# Surrogate-model predictions for real and hypothetical materials

| crystal | space group | theory | hole mass [mₑ] |
|---|---|---|---|
| KAg2PSe3S | Cm | ML-r²SCAN+rVV10 | 0.48 |